These calculated values have been blurred a little, so none is exact.

For the (Al_Zn + N_Te) complex in cubic ZnTe, we find the approximate DFT-HSE06 E_b (energy cost of separating the pair) for neutral defects to be 3.16 eV.
Approximate DFT-HSE06 E_b (energy cost of separating the pair) for neutral defects for the (V_O + V_O) complex in rutile GeO2 (P4_2/mnm): about 1.10 eV.
For the E_b (energy cost of separating the pair) for Si_Hf^{2-} + Zr_Hf^{0} ⇌ (Si_Hf–Zr_Hf)^{2-} of the (Si_Hf + Zr_Hf) complex in ferroelectric orthorhombic HfO2, approximate DFT-HSE06 yields 0.03 eV.
Our approximate DFT-r2SCAN estimate of the impurity transfer energy from bulk GaAs to bulk In0.25Ga0.75As for interfacial Sn occupying Ga or In lattice sites in the In0.25Ga0.75As/GaAs(001) heterostructure (sheet concentration of 1.56×10¹⁴ atoms/cm²) is -0.1 eV.
[approximate r²SCAN+rVV10 with HSE06 band edges] The E_v(bottom layer) - E_v(top layer) for GeSe on SnSe2 (remark: unreliable, as it has next to no gap; this method failed a lab check: barrier for holes) is about -0.63 eV.
For the highest solute-jump saddle-point energy E_sp of N-vacancy-assisted migration of N-site C in cubic BN (F-43m, zinc-blende, neutral), approximate DFT-r2SCAN yields 7.14 eV.
Method: approximate PBE0; property: double acceptor level (-/2-) above E_v; structure: S on N's site next to a vacancy of B in BN (F-43m); value: 3.20 eV.
The approximate DFT-HSE06 result for the double acceptor level (-/2-) above E_v of the (Al_Ge + Ga_Ge) complex in diamond-cubic Ge (Fd-3m) (remark: Al_Ge–Ga_Ge(-1) may not be converged) is about 0.21 eV.
For Mn migration by the vacancy mechanism in Nb (Im-3m, bcc, on Nb's site, paired with a vacancy of Nb), approximate DFT-r2SCAN gives the diffusion activation energy Q as about 3.36 eV.
Density functional theory with approximate DFT-r2SCAN puts the three-dimensional diffusion barrier (upper limit) for C migration by the vacancy mechanism in LiTaO3 (R3c, rhombohedral, on O's site, paired with a vacancy of O, charge 0) (remark: The lowest form's or the saddle's largest moves, in the smaller cell and then in HSE06, add up to over 0.8 Å, so HSE06's value is less sure) at about 2.26 eV.
